These calculated values have been blurred a little, so none is exact.

The approximate hybrid DFT (HSE06) prediction for the pairing energy for Fermi level at the host's own trapped hole's level (energy released on pairing) of Ga on Zr's site next to Ta on Zr's site in monoclinic ZrO2 (P21/c) (remark: the host may rearrange around Ga_Zr–Ta_Zr(+2); the host may rearrange around Ga_Zr(+2)) is -0.33 eV.
Our approximate hybrid DFT (HSE06) estimate of the pairing energy for Li_Ga^{•} + P_N^{•} ⇌ (Li_Ga-P_N)^{••} (energy released on pairing) for the P_N–Li_Ga pair in alpha-GaN (remark: Li_Ga–P_N(+2) can rearrange into a lower defect; Li_Ga–P_N can rearrange into a lower defect) is 4.43 eV.
For a system consisting of the F_O–Al_La pair in hexagonal La2O3, the approximate hybrid DFT (HSE06) pairing energy for Fermi level at the host's own trapped hole's level (energy released on pairing) is about -0.1 eV.
Result for the Mg_Al–Ca_Al pair in α-Al2O3 (R-3c, no. 167) (remark: the host may rearrange around Ca_Al–Mg_Al(+1)), approximate PBE0 level, pairing energy for Ca_Al^{•} + Mg_Al^{×} ⇌ (Ca_Al-Mg_Al)^{•} (energy released on pairing): 1.10 eV.
The approximate PBE0 prediction for the pairing energy for Ca_La^{•} + N_O^{••••} ⇌ (Ca_La-N_O)^{•••••} (energy released on pairing) of the N_O–Ca_La pair in rhombohedral LaAlO3 (R-3c, no. 167) (remark: Ca_La–N_O(+5) may not be converged) is 2.4 eV.
The approximate PBE0 pairing energy for B_Mg′′ + Sc_Mg^{×} ⇌ (B_Mg-Sc_Mg)′′ (energy released on pairing) for B on Mg's site next to Sc on Mg's site in MgO (Fm-3m) (remark: B_Mg–Sc_Mg(-2) has rearranged away from the named sites; some electrons of B_Mg(-2) may be the host's own) is about 1.47 eV.
Question: For the Cu_i–La_Al pair in α-Al2O3 (R-3c, no. 167) (remark: La_Al–Cu_i(+2) is lower with its parts further apart), what is the pairing energy for La_Al^{×} + Cu_i^{••} ⇌ (La_Al-Cu_i)^{••} (energy released on pairing) in approximate PBE0? Answer: about 0.1 eV.
We report the approximate PBE0 pairing energy for C_O^{•••} + N_O^{×} ⇌ (C_O-N_O)^{•••} (energy released on pairing) for the N_O–C_O pair in alpha-Al2O3 (remark: the host may rearrange around C_O–N_O(+3)) as 3.26 eV.
We report the approximate hybrid DFT (HSE06) pairing energy for Fermi level at the valence band maximum (energy released on pairing) for the Be_B–Al_B pair in h-BN (P63/mmc, no. 194) as about 0.97 eV.
Note that the approximate hybrid DFT (HSE06) pairing energy for In_Ga^{×} + Si_Ga^{•} ⇌ (In_Ga-Si_Ga)^{•} (energy released on pairing) for the Si_Ga–In_Ga pair in β-Ga2O3 (C2/m, no. 12) is 0.2 eV.
Entry for the H_i–Ge_In pair in bixbyite In2O3: approximate hybrid DFT (HSE06) pairing energy for Fermi level at the conduction band minimum (energy released on pairing) = 0.15 eV.
Approximate DFT (r2SCAN) puts the pairing energy for In_Ga^{×} + Ga_i^{•••} ⇌ (In_Ga-Ga_i)^{•••} (energy released on pairing) for the Ga_i–In_Ga pair in monoclinic Ga2O3 at 0.25 eV.
Entry for C on O's site next to Sr on Hf's site in monoclinic HfO2 (P21/c): approximate hybrid DFT (HSE06) pairing energy for C_O^{••••} + Sr_Hf′′ ⇌ (C_O-Sr_Hf)^{••} (energy released on pairing) = about 2.76 eV.
As for Mg on Zr's site next to interstitial F in monoclinic ZrO2 (P21/c) (remark: Mg_Zr–F_i can rearrange into a lower defect; F_i can rearrange into a lower defect), the pairing energy for Fermi level in the middle of the gap (energy released on pairing) with approximate hybrid DFT (HSE06) comes out at -0.2 eV.
The entry for the v_O–In_Hf pair in monoclinic HfO2 records the approximate hybrid DFT (HSE06) pairing energy for In_Hf′ + v_O′′ ⇌ (In_Hf-v_O)′′′ (energy released on pairing) as about 1.47 eV.
